Estimates, from a fitted model

For each compound: ML-estimated fundamental gap [eV]; ML-estimated melting point T_m [kelvin]
PrNa3S3: 3.10, 1328
Sc8Ge2Te8PtSe2: 0.44, 1654
In8Eu5Ca3Sb6P6: 0.36, 1248
MgSrPF: 2.26, 1632
CuGa2Br8: 2.73, 474
NbRbS2O7: 3.77, 943
Cu2SrSiSe4 (P3121): 2.47, 1217
CsAl0.24W1.76O6 (Fd-3m): 3.39, 1328
GdK2Cl5: 5.62, 903
Na2ZnGeSe4: 2.38, 1003
RhO5P (C2/c): 1.18, 1006
GdBP0.08Sb1.92O8: 3.55, 1570
Mg0.99Al0.01O: 7.82, 2970
LuSeBr: 3.17, 1574
Ba3GaS3.96O0.04Br: 3.61, 1555
La0.2Ho0.8In3S6: 1.28, 1348